| crystal | space group | theory | remark | result |
|---|---|---|---|---|
| Mo3Pd3CAs2 | P-62m | ML-DFT (r2SCAN) | - | size of the spin polarisation at Fermi level 2.4 % |
| Mg3HfO6 | R-3 | ML-r²SCAN shifted to the HSE06 gap | - | birefringence at long wavelengths 0.149 |
| intermetallic SnTiNb | #12 | ML-DFT (r2SCAN) | - | lowest plasmon 17.5 eV |
| Ge–Si–Se glass (54 at.% Ge, 20 at.% Si and 26 at.% Se) | - | ML-r²SCAN+rVV10 | a learned potential made the glass | mean bond length 2.433 Å |
| intermetallic CaPt2Bi2 | #11 | ML-r²SCAN+rVV10 | - | lowest plasma frequency 2.51 eV |
| VNi6Ag | P4/mmm | ML-DFT (r2SCAN) | - | log moment slope with log volume 3.58 |
| B2O3 (boron oxide) | #206 | ML-DFT (r2SCAN) | - | r2SCAN gap without the coupling 7.09 eV |
| platinum tin germanide Pt3Sn2Ge | #63 | ML-DFT (r2SCAN) | - | reflectance (450 nm) 52.3 % |